{"formula": "CdSe", "sg": "P63/m", "xc": "ML-r2SCAN+rVV10", "ab-plane effective electron mass [mₑ]": 0.16}
{"formula": "manganese aluminum iridium sulfide Mn2AlIr3S8", "sg": "R-3m", "xc": "ML-r²SCAN", "ab-plane effective electron mass [mₑ]": 0.8}
{"formula": "Li3La3ZrTe8", "sg": "R-3m", "xc": "ML-r²SCAN", "ab-plane effective electron mass [mₑ]": 0.5}
{"formula": "magnesium scandium telluride MgSc2Te4", "sg": "I-4", "xc": "ML-r2SCAN+rVV10", "ab-plane effective electron mass [mₑ]": 1.0}